{"compound": "amorphous Ge27As26Se47", "method": "ML-r2SCAN", "remark": "a learned potential made the glass", "static dielectric constant": 12.0}
{"compound": "orthorhombic CdCo8S10Se5Zn6", "space_group": "Imma, #74", "method": "ML-r2SCAN", "remark": "without LO-TO splitting", "maximum zone-center phonon frequency (no LO-TO splitting) [cm⁻¹]": 353}